Q: What does ML-r2SCAN+rVV10 with HSE06 band edges give for Fd-3m MgAl2O4(110) on R-3c AlF3(01-12)?
A: The valence band offset of MgAl2O4 with respect to AlF3 is 3.08 eV.